Estimated by a model fitted to DFT

Task: estimate the estimated DFT-r2SCAN result for vacancy-assisted diffusion of substitutional boron on yttrium sites in YOF in R3̄m (rhombohedral, q = -3).
Answer: migration barrier 2.57 eV

Task: estimate the ML-DFT-r2SCAN result for zirconium diffusing interstitially in beryllium oxide (BeO) in P6₃mc (wurtzite, q = +4).
Answer: migration barrier 2.84 eV

Q: What does estimated DFT-HSE06 give for vacancy-assisted diffusion of substitutional vanadium on silicon sites in SiC in P6₃mc (4H, q = +1)?
A: The migration barrier is 6.04 eV.

Task: estimate the estimated DFT-r2SCAN result for zinc diffusing interstitially in titanium oxide (TiO₂) in I4₁/amd (anatase, q = 0).
Answer: migration barrier 0.83 eV

Q: What does surrogate DFT-HSE06 give for Re migration by the interstitial mechanism in AlN in P63mc (wurtzite, charge +2)?
A: The migration barrier is 1.99 eV.

Task: estimate the surrogate DFT-HSE06 result for chromium diffusing interstitially in GeO₂ in P4₂/mnm (rutile, q = +2).
Answer: migration barrier 1.03 eV

Task: estimate the ML-predicted DFT-HSE06 result for W migration by the interstitial mechanism in ZnTe in F-43m (zinc-blende, charge +6).
Answer: migration barrier 2.07 eV

Task: estimate the estimated DFT-HSE06 result for vacancy-assisted diffusion of substitutional gallium on oxygen sites in lanthanum oxide (La₂O₃) in P3̄m1 (hexagonal, q = +1).
Answer: migration barrier 2.25 eV

Q: What does ML-estimated DFT-r2SCAN give for cobalt diffusing interstitially in gallium oxide (Ga₂O₃) in C2/m (β-phase, q = +2)?
A: The migration barrier is 0.28 eV.

Task: estimate the ML-predicted DFT-r2SCAN result for iron diffusing interstitially in ZrSiO₄ in I4₁/amd (zircon-type, q = +1).
Answer: migration barrier 0.44 eV

Q: What does surrogate DFT-HSE06 give for cadmium diffusing interstitially in indium gallium arsenide (InGaAs₂) in P4̄m2 (ordered zinc-blende, q = 0)?
A: The migration barrier is 0.55 eV.

Task: estimate the surrogate DFT-r2SCAN result for B migration by the interstitial mechanism in C in Fd-3m (diamond-cubic, charge -2).
Answer: migration barrier 2.67 eV

Task: estimate the estimated DFT-r2SCAN result for vacancy-assisted diffusion of substitutional lanthanum on carbon sites in tantalum carbide (TaC) in Fm3̄m (rock-salt).
Answer: migration barrier 4.72 eV

Q: What does surrogate DFT-r2SCAN give for sulfur diffusing interstitially in lithium tantalum oxide (LiTaO₃) in R3c (rhombohedral, q = -2)?
A: The migration barrier is 1.2 eV.

Task: estimate the ML-predicted DFT-r2SCAN result for I migration by the vacancy mechanism in Al2O3 in C2/m (θ-phase, on O's site, paired with a vacancy of O, charge +3).
Answer: migration barrier 2.74 eV

Q: What does ML-predicted DFT-HSE06 give for platinum diffusing interstitially in gallium phosphide (GaP) in F4̄3m (zinc-blende, q = +2)?
A: The migration barrier is 1.08 eV.

Task: estimate the estimated DFT-r2SCAN result for carbon diffusing interstitially in zinc oxide (ZnO) in P6₃mc (wurtzite, q = -2).
Answer: migration barrier 1.47 eV

Task: estimate the ML-estimated DFT-HSE06 result for lutetium diffusing interstitially in zirconium oxide (ZrO₂) in P2₁/c (monoclinic, q = +1).
Answer: migration barrier 2.27 eV

Task: estimate the ML-DFT-r2SCAN result for tantalum diffusing interstitially in indium oxide (In₂O₃) in Ia3̄ (bixbyite, q = +1).
Answer: migration barrier 1.73 eV

Task: estimate the surrogate DFT-r2SCAN result for vacancy-assisted diffusion of substitutional arsenic on gold sites in Au in Fm3̄m (fcc).
Answer: migration barrier 0.31 eV

Q: What does ML-DFT-HSE06 give for iron diffusing interstitially in tin oxide (SnO) in P4/nmm (tetragonal, q = +2)?
A: The migration barrier is 0.66 eV.

Task: estimate the surrogate DFT-r2SCAN result for Ta migration by the interstitial mechanism in Ge in Fd-3m (diamond-cubic, charge +2).
Answer: migration barrier 1.57 eV